According to ML-r2SCAN meta-GGA, Pb₃P₄O₉ (space group R3m, No. 160) (temperature: 300) has an isotopically pure average lattice thermal conductivity at room temperature (r2SCAN, BTE) of 0.8 W m⁻¹ K⁻¹.